Estimates, from a fitted model

ML-estimated enthalpy of formation ΔH_f [eV atom⁻¹]:
Cd0.98Y0.02O = -1.38
SrK2H4 = -0.41
CoGa2 = -0.26
Pd13Ga = -0.12
Na3VO4 = -2.31
OP = -1.60
VP3 = -0.49
Cr2Co = 0.05
Ru0.2V4.8Si3 = -0.60
FeAu2 = 0.03
Hf2C [#62] = -0.84
AlBCu2 [#225] = -0.08
ZrC2 = -0.48
Lu2Cu3I12 = -0.87
Rb2NaClO [#221] = -1.66
Fe3Gd2Sb6Te12S3 = -0.46
Ti3Na2K14O14 = -2.17
SmO4Al8 = -1.64
InS0.32Se0.68I = -0.64
ReBr4 [#205] = -0.47
WK2 = 0.32
NaRbO = -1.31
Sr4Cu3Se4S3 = -1.42
TcCsO4 = -1.78